C7H6NAgO3Se2 in P212121, #19; ML-r²SCAN+rVV10; effective mass of holes: 4.7 m₀
Na2Ni2Ag2SeSO2 in P1, #1; ML-DFT (r2SCAN); effective mass of holes: 1.21 m₀
CaMn2GeO6 in P3, #143; ML-r²SCAN+U; effective mass of holes: 2.64 m₀
LaYV2O8 in I-4m2, #119; ML-DFT (r2SCAN); effective mass of holes: 3.9 m₀